Surrogate-model predictions

Calculations on AuSn(10-10) [P6_3/mmc] with a TiAlN2(110) [P4/mmm] [rock salt (100)] overlayer with estimated r²SCAN+rVV10 yield a W_sep of 1 J m-2.
Calculations on YbSi2(10-11) [P6/mmm] with a Sc2C(0001) [P-3m1] overlayer with estimated r²SCAN+rVV10 yield a W_sep of 2.2 J m-2.
Calculations on SrCl2(111) [Fm-3m] with a TiSi2(010) [Fddd] overlayer with estimated r²SCAN+rVV10 (remark: this method failed a lab check: work of separation) yield a W_sep of 0.8 J m-2.
Calculations on LaPt2(110) [Fd-3m] with a Ta3S2(010) [Aem2] overlayer with estimated r²SCAN+rVV10 yield a W_sep of 1.7 J m-2.